Learned estimates of DFT results for real and hypothetical materials

When the MgS0.8125Se0.1875–Si0.4375Ge0.5625 heterointerface on a (001) Si0.25Ge0.75 substrate is calculated with ML-HSE06 + SOC (remark: this method failed a lab check), the electron barrier from the first layer into the second is -0.45 eV.
We ran ML-r2SCAN on Zr solute in Ti at 700 K and found that its free energy of segregation to grain boundaries is -0.16 eV.
When Ba2GeO4 (I4/mmm) is calculated with ML-r2SCAN0, the static dielectric constant is 16.5.
When Mo2CoMn2 (P3m1) is calculated with ML-r2SCAN (remark: without LO-TO splitting), the highest zone-center phonon is 313 cm-1.
We ran ML-r2SCAN on a (0001)-oriented Fe7Ru2Si9 surface (P-3m1) and found that its work function is 4.89 eV.
When PuMg2PdS3O3 (C2/m) is calculated with ML-r2SCAN, the electron effective mass is 3.3 m_e.
We ran ML-r2SCAN+rVV10 on K4LiIrSn9 (I4mm) (temperature: 300) and found that its mean lattice thermal conductivity with one isotope of each element at 300 K by the Boltzmann equation in r2SCAN is 0.44 W/(m K).
We ran ML-r2SCAN on Hf5Mn4Cu (P4/mmm) and found that its plasma frequency is 3.22 eV.
When AgScO2 (P63/mmc) is calculated with ML-r2SCAN, the electronic permittivity by r2SCAN is 5.25.
When a (110)-oriented LaIr2Zn2 surface (P4/mmm) is calculated with ML-r2SCAN, the surface energy is 1.37 J/m2.
We ran ML-r2SCAN on Ta3Ir12As2 (C222) and found that its plasma frequency is 3.03 eV.
When BaVSe4 (P4/nbm) is calculated with ML-r2SCAN, the formation energy is -1.22 eV/atom.
We ran ML-r2SCAN+U on InAlRh2O6 (P1) and found that its bulk modulus is 224 GPa.
When In2(TeO3)3 (Pnma) is calculated with ML-r2SCAN, the bulk modulus is 56 GPa.
When a (010)-oriented SrAuAl2 surface (Cmcm) is calculated with ML-r2SCAN, the surface energy is 0.77 J/m2.
We ran ML-r2SCAN on Cu3Mg deposited on a-HfO2 (remark: a learned potential made the glass; this method failed a lab check) and found that its effective work function is 3.58 eV.
When a (20-25)-oriented Ca2Mg15In2 surface (R-3m) is calculated with ML-PBEsol, the work function is 3.62 eV.
When Cu(111)/La-terminated La2SiO5(010) is calculated with ML-r2SCAN+rVV10 with HSE06 band edges, the electron barrier is 2.51 eV.
When NdScO3(100) on top of Ge(110) is calculated with ML-r2SCAN+rVV10 with HSE06 band edges (remark: 4f levels left out), the valence offset (film less substrate) is -3.86 eV.
When amorphous Si72B22Mg6 oxynitride with 24% N is calculated with ML-r2SCAN (remark: a learned potential made the glass), the static dielectric constant is 4.86.
When a (101)-oriented NdRuSi2 surface (P2_1/m) is calculated with ML-RPBE, the adsorption energy of C by RPBE is 2.38 eV.
When ReZr deposited on a-HfSiO4 is calculated with ML-r2SCAN (remark: a learned potential made the glass), the unrelaxed work of separation is 2.45 J/m².
When WSi deposited on a-HfO2, with 2 interfacial O atoms per nm² is calculated with ML-r2SCAN (remark: a learned potential made the glass; this method failed a lab check), the effective work function is 4.34 eV.
We ran ML-r2SCAN on Y5NiRu4 (P4/mmm) and found that its shear modulus is 47.9 GPa.